# A fitted model's guesses for known or invented materials (not simulated directly)

compound  symmetry  method  total (electronic + ionic) dielectric constant
Rb2NbBr2Cl4  I4/mmm  ML-r²SCAN and r²SCAN+rVV10  7
Ca3Zn2O5  R-3m, rhombohedral  ML-DFT (r2SCAN)  26